| formula | space group | method | remark | result |
|---|---|---|---|---|
| amorphous Hf$_{22.1}$La$_{13.5}$O$_{64.4}$ | - | ML-r2SCAN+rVV10 | a learned potential made the glass | energy of formation from the elements -3.77 eV per atom |
| H$_{2}$KP | C2/c | ML-DFT (r2SCAN) | - | CBM effective mass 0.56 m_0 |